Estimated by a model fitted to DFT

Q: What does ML-predicted HSE06 give for N on Si's site next to interstitial Cr in c-Si?
A: The fixed-charge binding energy (q = +1) is 1.19 eV.

Task: estimate the ML-predicted HSE06 result for the Al-on-C substitution as a nearest neighbour of the N interstitial in cubic diamond (C).
Answer: binding energy with pair and constituents neutral 3 eV

Task: estimate the ML-predicted HSE06 result for a single K interstitial with Fe occupying one Si site as its nearest neighbour in alpha-quartz SiO2 (P3221) (remark: shallow levels aren't counted).
Answer: depth of the +1/0 level below the CBM 6.46 eV

Task: estimate the ML-estimated HSE06 result for the -1 state of N(O) diffusing via V(O) in In2O3 (Ia-3) (bixbyite).
Answer: migration energy 2.72 eV

Task: estimate the ML-estimated HSE06 result for P on O's site next to interstitial Be in hexagonal La2O3.
Answer: neutral binding energy 1.13 eV

Q: What does ML-predicted HSE06 give for Ca on Ga's site next to a vacancy of As in zinc-blende GaAs (F-43m) (remark: shallow levels aren't counted)?
A: The ε(+2/0) referenced to the valence band edge is 0.23 eV.

Task: estimate the ML-predicted HSE06 result for the Cu_Al-V_Al pair in θ-Al2O3.
Answer: binding energy (positive if they attract) (Cu_Al(0) + v_Al(+1) → Cu_Al–v_Al(+1)) 0.51 eV

Q: What does ML-HSE06 give for the Ca_Zr-S_O complex in monoclinic ZrO2 (P21/c)?
A: The energy released by the reaction Ca_Zr(-2) + S_O(0) → Ca_Zr–S_O(-2) is 0.33 eV.